{"compound": "Ge₁₃H₂₀BNO₂", "space_group": "P1̄", "method": "ML-r2SCAN+rVV10", "distance to the next valence band [eV]": 0.094}
{"compound": "NaZr₂(AsO₄)₃", "space_group": "R3̄c", "method": "ML-r2SCAN", "distance to the next valence band [eV]": 0.025}
{"compound": "K₂MgHf₂Se₆", "space_group": "C2/m", "method": "ML-r2SCAN+rVV10", "distance to the next valence band [eV]": 0.003}
{"compound": "InRhCl₆", "space_group": "R3̄", "method": "ML-r2SCAN", "distance to the next valence band [eV]": 0.018}
{"compound": "CsTbS₂", "space_group": "R3̄m", "method": "ML-r2SCAN+rVV10", "distance to the next valence band [eV]": 0.000}
{"compound": "Cd₂InSbSe₅", "space_group": "Cmc2₁", "method": "ML-r2SCAN+rVV10", "distance to the next valence band [eV]": 0.309}
{"compound": "AlO(NO3)", "space_group": "F-43m", "method": "ML-r2SCAN", "distance to the next valence band [eV]": 0.001}
{"compound": "C₈H₄Na₂Al₄", "space_group": "P2₁/c", "method": "ML-r2SCAN+rVV10", "distance to the next valence band [eV]": 0.006}
{"compound": "EuSnBr4", "space_group": "C2/m", "method": "ML-r2SCAN+rVV10", "distance to the next valence band [eV]": 0.020}
{"compound": "InAg3C4I8Br8", "space_group": "C2/c", "method": "ML-r2SCAN+rVV10", "distance to the next valence band [eV]": 0.005}
{"compound": "C₉H₈S₂O", "space_group": "P1̄", "method": "ML-r2SCAN+rVV10", "distance to the next valence band [eV]": 0.116}
{"compound": "Mn2FeTaO6", "space_group": "Cmc21", "method": "ML-r2SCAN", "distance to the next valence band [eV]": 0.007}
{"compound": "C₁₄H₁₄BrN₃O₃S", "space_group": "P1̄", "method": "ML-r2SCAN+rVV10", "distance to the next valence band [eV]": 0.062}
{"compound": "Cs₁₆RbNa₇B₈Sb₁₆", "space_group": "I222", "method": "ML-r2SCAN+rVV10", "distance to the next valence band [eV]": 0.011}
{"compound": "Sc₃GaS₆", "space_group": "Cmc2₁", "method": "ML-r2SCAN", "distance to the next valence band [eV]": 0.080}
{"compound": "Sr₈Al₄In₃BiTe₂₀", "space_group": "P1̄", "method": "ML-r2SCAN+rVV10", "distance to the next valence band [eV]": 0.027}